Values estimated by a neural network for possibly hypothetical materials (not calculations).

| formula | symmetry | case | functional | remark | result |
|---|---|---|---|---|---|
| Ca24Mg7ZnO32 | #69 | - | ML-r2SCAN, quasi-harmonic to first order | - | mean linear thermal expansion coefficient at 300 K from r2SCAN 12.7 ppm/°C |
| Al2Zn2SiSnSb6 | #159 | - | ML-r2SCAN+rVV10 | - | effective hole mass 0.320 m_e |
| film of silicon diselenide (100) (Ibam) on cesium chloride (110) (Pm-3m) | - | - | ML-r2SCAN+rVV10 | this method failed a lab check | work per unit area to separate the interface into two free surfaces 0.17 J m⁻² |
| GdYGa2O6 | Pmc21 | (010) surface | ML-r2SCAN | - | surface energy γ 1.45 J m⁻² |